Surrogate-model predictions

Pmc21 AlGaN2(100) [wurtzite (11-20)] on P42/nmc ZrO2(100) by ML-estimated r2SCAN+rVV10 => ideal work of separation (W_sep) 1.97 J m-2
Al2O3(01-12) (R-3c) deposited on SiO2(100) (I-42d) by ML-estimated r2SCAN+rVV10 => ideal work of separation (W_sep) 2.12 J m-2
Na2HgO2(001) (I4/mmm) deposited on Si2CN4(100) (Aea2) by ML-estimated r2SCAN+rVV10 => ideal work of separation (W_sep) 1.15 J m-2
Nb2C(100) (Pnma) deposited on Ag3AsS4(010) (Pmn2_1) by ML-estimated r2SCAN+rVV10 (remark: this method failed a lab check: work of separation) => ideal work of separation (W_sep) 3.01 J m-2